Properties predicted by machine learning for real and hypothetical materials (not calculations)

FeMn₂O₁₂V₃ (No. 15) by ML-r2SCAN+U (remark: without LO-TO splitting) -> highest-frequency Γ mode without LO–TO splitting 963 1/cm
rhodium(III) fluoride (No. 227) by ML-DFT-r2SCAN (remark: without LO-TO splitting) -> highest-frequency Γ mode without LO–TO splitting 593 1/cm
CsNiI3 (P63/mmc) by ML-r2SCAN+U+rVV10 (remark: without LO-TO splitting) -> highest-frequency Γ mode without LO–TO splitting 182 1/cm
Rb2MnH6 (P63mc) by ML-r2SCAN+U (remark: without LO-TO splitting) -> highest-frequency Γ mode without LO–TO splitting 1834 1/cm